Surrogate-model predictions

monoclinic hafnium oxide (P21/c), O–As complex (O(Hf)–As(O)) / ML-predicted HSE06 (remark: shallow levels aren't counted) / transition level ε(3−/4−) measured down from the CBM 0.9 eV
zinc oxide, Cl–Si complex (Cl(i)–Si(Zn)) / surrogate HSE06 / pair binding energy for (Si(Zn)–Cl(i))³⁺ from Si(Zn)²⁺ + Cl(i)⁺ (positive = bound) -1.17 eV
monoclinic gallium oxide, Ta–Ca complex (Ta(Ga)–Ca(Ga)) / estimated HSE06 / pair binding energy for neutral pair from neutral constituents (positive = bound) 3.62 eV
CdTe (F-43m), Ge migration by the interstitial mechanism, zinc-blende, charge 0 / ML-estimated r2SCAN / migration barrier 0.6 eV
IGZO (P2/m), Fe–Cd complex (Fe(Ga)–Cd(Ga)), ordered arrangement of the alloy atoms / ML-predicted HSE06 (remark: shallow levels aren't counted) / transition level ε(0/−) measured from the VBM 0.94 eV
zinc selenide, Sn–Li complex (Sn(Zn)–Li(Zn)) / ML-HSE06 / pair binding energy for n-type limit, EF = Ec (positive = bound) 0.13 eV
beta-Si3N4 (P63/m), Cd on Si's site next to Sn on Si's site / estimated HSE06 (remark: shallow levels aren't counted) / transition level ε(−/2−) measured down from the CBM 4 eV
magnesium oxide, interstitial N (N(i)) diffusion, q=+3 / ML-r2SCAN / migration barrier 1.33 eV
zirconium silicate (I41/amd), vacancy–Ca complex (V(Si)–Ca(Zr)) / surrogate HSE06 (remark: shallow levels aren't counted) / transition level ε(2−/3−) measured from the VBM 2.92 eV
h-boron nitride (P63/mmc), Ge–Ca complex (Ge(B)–Ca(B)) / surrogate HSE06 (remark: shallow levels aren't counted) / transition level ε(0/−) measured from the VBM 4.12 eV
monoclinic ZrO2 (P21/c), Al on Zr's site next to In on Zr's site / estimated HSE06 (remark: shallow levels aren't counted) / transition level ε(+/0) measured from the VBM 0.47 eV
rhombohedral perovskite lanthanum aluminate, F–Zr complex (F(i)–Zr(Al)) / ML-predicted HSE06 / pair binding energy for neutral pair from neutral constituents (positive = bound) 5 eV
antiferrodistortive strontium titanate, Sn–Sc complex (Sn(Sr)–Sc(Sr)) / ML-estimated HSE06 / pair binding energy for neutral pair from neutral constituents (positive = bound) 0 eV
CuAu-I ordered In0.5Ga0.5As (P-4m2), Nb–Hf complex (Nb(In)–Hf(In)), ordered arrangement of the alloy atoms / ML-predicted HSE06 (remark: shallow levels aren't counted) / transition level ε(3+/+) measured from the VBM 0.02 eV
bixbyite yttrium oxide (Ia-3), V(O)-mediated S(O) diffusion, q=0 / ML-HSE06 / migration barrier 3.01 eV
InP (F-43m), Cr migration by the interstitial mechanism, zinc-blende, charge 0 / ML-HSE06 / migration barrier 0.8 eV